ML estimates for materials that may not exist (not simulated directly).

At the ML-HSE06 + spin-orbit coupling level, the interface of Al0.75Ga0.25As0.25Sb0.75 with Mg0.75Hg0.25Se, (110) orientation, at the in-plane lattice constant of GaSb (remark: this method failed a lab check) shows a VBO (Al0.75Ga0.25As0.25Sb0.75 relative to Hg0.25Mg0.75Se) of 1.5 eV.